Q: What does ML-r2SCAN+rVV10 give for Ba2Bi5Zn (I4mm)?
A: The unscreened Drude ħω_p is 4.43 eV.

Task: estimate the ML-r²SCAN result for Ba2GaInSr3 (Imm2).
Answer: unscreened Drude ħω_p 1.79 eV

Task: estimate the ML-r²SCAN result for Au5B2Mg2W (P4/mbm).
Answer: unscreened Drude ħω_p 4.73 eV

Task: estimate the ML-r²SCAN result for InRhZr2 (P4/mmm).
Answer: unscreened Drude ħω_p 3.74 eV